Surrogate-model predictions

Formula  Symmetry  System  Theory  Remark  Result
sapphire (Al2O3)  -  P on the Al sublattice and Cl at an interstitial site on neighbouring sites  surrogate HSE06  shallow levels aren't counted  energy of the +3/+2 transition below the conduction band bottom 5.82 eV
wurtzite GaN  P63mc  Cu occupying one Ga site immediately neighbouring Fe occupying one Ga site  estimated HSE06  -  binding energy (positive if they attract) (Fermi level at the valence band's top) 0.31 eV
4H-SiC  -  Ti occupying one Si site adjacent to C at an interstitial site  ML-HSE06  -  binding energy (positive if they attract) (Fermi level at the valence band's top) 0.91 eV
zircon, ZrSiO4  -  C interstitial [-2]  estimated r2SCAN  -  migration barrier 1.23 eV
beta-Si3N4  -  substitutional Si on the N site adjacent to substitutional Ta on the Si site  estimated HSE06  -  charge-conserving binding energy for Si_N(+2) + Ta_Si(+1) → Si_N–Ta_Si(+3) 0.29 eV
diamond cubic Si  Fd-3m  complex of a single Cu interstitial and the V_Si defect at nearest-neighbour separation  ML-predicted HSE06  -  binding energy with the Fermi level at the conduction band's bottom 1.92 eV
HfO2  Pca21  S_O-Y_Hf complex  estimated HSE06  shallow levels aren't counted  ε(-1/-2) referenced to the valence band edge 5.89 eV
α-quartz SiO2  P3221  substitutional boron on the silicon sublattice next to interstitial oxygen  ML-HSE06  shallow levels aren't counted  -1/-3 ionization level above the VBM 5.49 eV
β-Ga2O3  -  Na at a Ga site paired with a Ni atom at an interstitial site  surrogate HSE06  shallow levels aren't counted  thermodynamic charge transition level (0/-1) from the valence band 3.53 eV
cuprite Cu2O  -  first-neighbour pair formed by a single C atom replacing O and the Y-on-Cu substitution  estimated HSE06  -  binding energy, neutral complex from neutral partners 2.59 eV
rutile (TiO2)  -  S on O's site next to Si on Ti's site  surrogate HSE06  shallow levels aren't counted  energy of the +2/0 transition above the valence band top 1.65 eV
wurtzite AlN  -  complex of P replacing an Al atom and a K interstitial  ML-predicted HSE06  -  Fermi-level-dependent binding energy at the conduction band's bottom 2.27 eV